Q: What does ML-r²SCAN+rVV10 give for ScSiSe3 (R-3)?
A: The predicted band-gap energy is 1.47 eV.

Task: estimate the ML-r²SCAN+rVV10 result for potassium tin arsenide (K<sub>3</sub>SnAs<sub>3</sub>) (Cm, No. 8).
Answer: bare plasma frequency ω<sub>pl</sub> 0.31 eV